# Properties predicted by machine learning for materials that may not exist (not simulated directly)

We ran ML-r²SCAN+rVV10 with HSE06 band edges on the point defect Mn_Zn in Mn1 P7 Zn1 (#1) (Δμ at the growth limit of lowest defect ΔH_f) (remark: further charges may be stable) and found that its energy of defect formation with the Fermi level at the gap centre is 0.8 eV.
We ran ML-r²SCAN+rVV10 with HSE06 band edges on interstitial H in K2TeI6 (P21/c) (in the growth that favours it most) (remark: further charges may be stable) and found that its energy of defect formation with the Fermi level at the gap centre is 1.5 eV.
We ran ML-r²SCAN with HSE06 band edges on Mg on Cu's site in Gd6HoCuTeS10 (P-1) (in the growth that favours it most) (remark: further charges may be stable) and found that its energy of defect formation with the Fermi level at the gap centre is 0.3 eV.
We ran ML-r²SCAN with HSE06 band edges on the point defect V_Zn in Ag2 S4 Zn1 Zr1 (#82) (Δμ at the growth limit of lowest defect ΔH_f) (remark: further charges may be stable) and found that its energy of defect formation with the Fermi level at the gap centre is 1.0 eV.
When the point defect Se_S in As1 Bi2 S2 (#12) (Δμ at the growth limit of lowest defect ΔH_f) is calculated with ML-r²SCAN+rVV10 with HSE06 band edges (remark: further charges may be stable), the energy of defect formation with the Fermi level at the gap centre is 0.0 eV.
When the point defect Sn_Ba in barium yttrium oxide (#62) (Δμ at the growth limit of lowest defect ΔH_f) is calculated with ML-r²SCAN with HSE06 band edges (remark: further charges may be stable), the energy of defect formation with the Fermi level at the gap centre is 0.9 eV.
When the point defect Ti_La in La3 Nb1 O7 (#20) is calculated with an ML model of the study of a defect (r²SCAN, against HSE06's band edges) (remark: further charges may be stable), the ΔH_f of the defect at E_F = E_VBM + E_g/2 in its most favorable growth limit is 0.3 eV.
We ran an ML model of the study of a defect (r²SCAN+rVV10, against HSE06's band edges, with one trapped carrier's self-interaction removed) on the point defect Nd_Bi in Bi5 I8 La3 O8 (#35) (remark: further charges may be stable) and found that its ΔH_f of the defect at E_F = E_VBM + E_g/2 in its most favorable growth limit is 0.3 eV.
We ran ML-r²SCAN with HSE06 band edges on the point defect P_Te in ordered BeTe₀.₇₅Se₀.₂₅ (#115) (Δμ at the growth limit of lowest defect ΔH_f) (remark: further charges may be stable) and found that its energy of defect formation with the Fermi level at the gap centre is 0.1 eV.
When the point defect Hᵢ in Ga1 S6 Sb3 (#8) is calculated with an ML model of the study of a defect (r²SCAN, against HSE06's band edges, with one trapped carrier's self-interaction removed) (remark: further charges may be stable), the ΔH_f of the defect at E_F = E_VBM + E_g/2 in its most favorable growth limit is 0.8 eV.
We ran ML-r²SCAN with HSE06 band edges on the point defect Coᵢ in Al2 Ge1 La2 S8 (#36) (Δμ at the growth limit of lowest defect ΔH_f) (remark: further charges may be stable) and found that its energy of defect formation with the Fermi level at the gap centre is 1.2 eV.
We ran an ML model of the study of a defect (r²SCAN, against HSE06's band edges, with one trapped carrier's self-interaction removed) on Ni on Zr's site in Ba3SrHf3ZrO12 (P-1) (remark: further charges may be stable) and found that its ΔH_f of the defect at E_F = E_VBM + E_g/2 in its most favorable growth limit is -0.1 eV.